| Formula | Method | Remark | Ideal work of separation [J m-2] |
|---|---|---|---|
| ZrSe2(0001) (P-3m1) with a TiO2(110) (P42/mnm) overlayer | ML-r²SCAN+rVV10 | this method failed a lab check | 0.28 |
| BAs(110) (F-43m) with a Ca3BiN(100) (Pm-3m) overlayer | ML-r²SCAN+rVV10 | this method failed a lab check | 1.10 |
| C2/m SrBi2O4(100) on P63/mcm Ta5N6(0001) | ML-r²SCAN+rVV10 | this method failed a lab check | 1.83 |
| CaO(100) (Fm-3m) with a La2O3(0001) (P-3m1) overlayer | ML-r²SCAN+rVV10 | this method failed a lab check | 0.77 |
| SiO2(101) (P41212) with a TiAl(101) (P4/mmm) overlayer | ML-r²SCAN+rVV10 | this method failed a lab check | 2.69 |
| Ag2SiS3(001) (P21/c) with a ScGe(010) (Cmcm) overlayer | ML-r²SCAN+rVV10 | this method failed a lab check | 1.21 |
| Fd-3m C(111) on C2/m Al2O3(100) | ML-r²SCAN+rVV10 | this method failed a lab check | 1.91 |
| SnWO4(010) (Pnna) with a Nb3S4(11-20) (P63/m) overlayer | ML-r²SCAN+rVV10 | this method failed a lab check | 0.57 |
| TiN(100) (Fm-3m) with a BaZrO3(110) (Pm-3m) overlayer | ML-r²SCAN+rVV10 | this method failed a lab check | 1.33 |
| SrZn2As2(0001) (P-3m1) with a LaPd3(100) (Pm-3m) overlayer | ML-r²SCAN+rVV10 | this method failed a lab check | 2.21 |
| RbDyO2(10-14) (R-3m) with a BaZnF4(010) (Cmc21) overlayer, fit 2 | ML-r²SCAN+rVV10 | this method failed a lab check | 0.60 |
| Ibam Ba2ZnSb2(110) on I-42d LiGaSe2(101) | ML-r²SCAN+rVV10 | this method failed a lab check | 0.68 |
| MoTe2(001) (P21/m) with a NiSi2(110) (Fm-3m) overlayer | ML-r²SCAN+rVV10 | this method failed a lab check | 0.47 |
| GaSe(0001) (P63/mmc) with a C(100) (Fd-3m) overlayer | ML-r²SCAN+rVV10 | this method failed a lab check | 0.31 |
| GaN(11-20) (P63mc) with a Nd(0001) (P63/mmc) overlayer | ML-r²SCAN+rVV10 | this method failed a lab check | 2.75 |
| Fm-3m CdO(100) on I4/mmm PbF4(001) | ML-r²SCAN+rVV10 | this method failed a lab check | 0.82 |
| P63/mmc WB2(10-12) on F-43m ZnSe(110) | ML-r²SCAN+rVV10 | this method failed a lab check | 1.22 |
| BaSnO3(100) (Pm-3m) with a HoTl(111) (Pm-3m) overlayer | ML-r²SCAN+rVV10 | this method failed a lab check | 3.50 |
| TiO2(100) (P42/mnm) with a BaSiF6(11-20) (R-3m) overlayer | ML-r²SCAN+rVV10 | this method failed a lab check | 0.50 |
| Fm-3m Ir(100) on P63/mmc Be(10-11), fit 4 | ML-r²SCAN+rVV10 | this method failed a lab check | 6.07 |
| AgInO2(01-12) (R-3m) with a C(0001) (P63/mmc) overlayer | ML-r²SCAN+rVV10 | this method failed a lab check | 0.40 |
| Fm-3m NaBr(100) on P21/m ZrS3(001) | ML-r²SCAN+rVV10 | this method failed a lab check | 0.22 |
| PbTiO3(100) (P4mm) with an Al(111) (Fm-3m) overlayer | ML-r²SCAN+rVV10 | this method failed a lab check | 1.31 |
| Pm-3m KMgF3(110) on P2/c ScTaO4(010) | ML-r²SCAN+rVV10 | this method failed a lab check | 1.04 |
| P-3m1 ZrS2(0001) on P21/c LaVO4(011) | ML-r²SCAN+rVV10 | this method failed a lab check | 0.32 |
| HfRu(110) (Pm-3m) with a BaCO3(001) (Pnma) overlayer | ML-r²SCAN+rVV10 | this method failed a lab check | 1.07 |
| I-42d SiO2(100) on Fd-3m La2Zr2O7(110) | ML-r²SCAN+rVV10 | this method failed a lab check | 1.85 |
| CaSnO3(010) (Pnma) with an AlInAs2(100) (P-4m2) [zincblende (110)] overlayer | ML-r²SCAN+rVV10 | this method failed a lab check | 1.70 |
| Fm-3m LaSb(100) on Fm-3m Au(111) | ML-r²SCAN+rVV10 | this method failed a lab check | 1.61 |
| TiC(100) (Fm-3m) with an Al(111) (Fm-3m) overlayer | ML-r²SCAN+rVV10 | this method failed a lab check | 2.26 |
| I4/mmm HfH2(101) on Fm-3m ZrO2(110) | ML-r²SCAN+rVV10 | this method failed a lab check | 1.67 |
| Cmc21 BaZnF4(010) on Fm-3m Na2Se(111), fit 2 | ML-r²SCAN+rVV10 | this method failed a lab check | 0.43 |